Na2NiW2O8 (P-1) by ML-r2SCAN+U, with HSE06's ε∞ => static k value 12
Ge17As23Se22S38 glass by an ML model of a learned potential => mass per unit volume 3.3 g/cm3
Sc4Cr2Al3C3 (C2/c) by ML-DFT-r2SCAN => unscreened plasma frequency 2.0 eV
(SiO2)0.516(HfO2)0.286(B2O3)0.099(MgO)0.099 glass by ML-DFT-r2SCAN (remark: a learned potential made the glass) => dielectric constant κ (static) 7.0
BaMgAsF (P4/nmm), neodymium on the barium site (NdBa) by ML-r2SCAN with HSE06 band edges (remark: further charges may be stable; 4f levels left out) => (0/+1) level relative to the valence band maximum 2.1 eV
La2MgSn (Fm-3m) by ML-DFT-r2SCAN => ΔE_f -0.5 eV atom⁻¹
Tl (0001) on a fluorite-structured CaF2 (111) substrate by ML-r2SCAN+rVV10 with HSE06 band edges => Schottky barrier height for electrons 3.2 eV
LaF3 (lanthanum fluoride) (P-3c1) by ML-evGW0 => predicted band gap E_g 11.3 eV
Cu3Ga2VO6 (C2/m) by ML-r2SCAN+U => ΔE_f -1.7 eV atom⁻¹
DyEr3Mn4O14 (Fd-3m), Er migration by the vacancy mechanism, charge: 3, path: the easiest by ML-r2SCAN+U on a learned potential's paths => migration energy 3.1 eV
Na4SrCl6 (Cmcm) by ML-DD-RSH-CAM with spin-orbit coupling => predicted band gap E_g 8.7 eV
BaLa4Si3O13 (P-6), antisite silicon on the barium sublattice (SiBa), in the growth regime where the defect forms most readily by ML-r2SCAN with HSE06 band edges (remark: further charges may be stable) => defect formation energy at mid-gap 2.3 eV